Machine-learning estimates, not calculations

Calculations on Zr at a Hf site beside substitutional Cd on the Hf sublattice in HfO2 (Pca21) with ML-estimated HSE06 yield a binding energy (positive if they attract) (Cd_Hf(-1) + Zr_Hf(0) → Cd_Hf–Zr_Hf(-1)) of 0.04 eV.